Neural-network predictions (not first-principles results)

C15H13BrS5 (space group Cc, monoclinic) by ML-r²SCAN+rVV10 -> E(VB) − E(VB−1) 0.00 eV